These calculated values have been blurred a little, so none is exact

crystal, space group, case, theory, remark, result
InP, F-43m, "Y_In–V_In complex, q = -3, zinc-blende", approximate r2SCAN, -, migration barrier (in all three dimensions) 1.95 eV
GaN, -, "Ti(i) [+2], wurtzite, unpaired electrons: 2", approximate HSE06, "If the spin changes on the way, to 0 unpaired electrons, the barrier in r2SCAN could be as low as 1.26 eV; If the spin changes on the way, to 0 unpaired electrons, the barrier in HSE06 could be as low as 1.52 eV", migration barrier (within the (0 0 1) plane) 2.05 eV